Surrogate-model predictions for known or invented materials (not first-principles results).

| Formula | Space group | Functional | Interband contribution to ε_2 at 5 eV |
|---|---|---|---|
| BaMg₉Pt₂ | #141 | ML-r2SCAN | 2.87 |
| Si2Pd | I4/mmm | ML-r2SCAN | 8.9 |
| Zr₂Ti₆SbPd₂₇ | #162 | ML-r2SCAN | 7.29 |
| InAl2Zn2Ga2 | R-3m | ML-r2SCAN | 1.85 |
| V₁₂Bi₃Sb | #47 | ML-r2SCAN | 8.36 |
| ScAuZnSn | #47 | ML-r2SCAN | 8.7 |
| Y₂RhZn | #11 | ML-r2SCAN | 5.40 |
| TaHfMn₂ | #225 | ML-r2SCAN | 14.2 |
| MgSnFe₅ | #123 | ML-r2SCAN | 6.66 |
| LaYRu₂Si₂ | #99 | ML-r2SCAN | 8.9 |
| Y4Ir3Au | P4/mmm | ML-r2SCAN | 10.9 |
| Mg₂ScGePd₅ | #225 | ML-r2SCAN | 7.01 |
| Ba₂La₉Sn₄O | #123 | ML-r2SCAN+rVV10 | 6.61 |
| IrZnIn | #47 | ML-r2SCAN | 9.5 |
| Y12Al10Ag4Au3 | R-3 | ML-r2SCAN | 6.49 |
| Ca₃Au₇Hf₄ | #2 | ML-r2SCAN | 7.27 |
| Sc₂Mo₃Al₉ | #63 | ML-r2SCAN | 12.3 |
| CuIn₂GaSn | #129 | ML-r2SCAN | 2.46 |
| Ba₂InCuSbPd₉ | #164 | ML-r2SCAN | 4.59 |
| Mg8AlGa5 | I-4 | ML-r2SCAN | 1.75 |
| CaY₂Sn₄Pt | #91 | ML-r2SCAN | 7.86 |
| Ca₂ZnAl₇ | #99 | ML-r2SCAN | 4.07 |
| Hf2AgMg | Pmma | ML-r2SCAN | 5.82 |
| Ti₆PTe₂ | #189 | ML-r2SCAN | 8.38 |
| VCoCrGe | #216 | ML-r2SCAN | 9.8 |
| PtTi₄Te₈ | #164 | ML-r2SCAN | 7.63 |
| Pd₂Cu₂Ag₃ | #65 | ML-r2SCAN | 4.62 |
| Sc₁₂Co₅Bi | #71 | ML-r2SCAN | 6.76 |
| Sr₂Ca₅Al₆Zn₆Cd₅ | #65 | ML-r2SCAN | 3.82 |
| Li₂CoGa | #216 | ML-r2SCAN | 3.75 |
| Mn₄Co₃Pt | #47 | ML-r2SCAN | 7.14 |
| Ti9Tc3BiRhN3 | P-1 | ML-r2SCAN | 10.8 |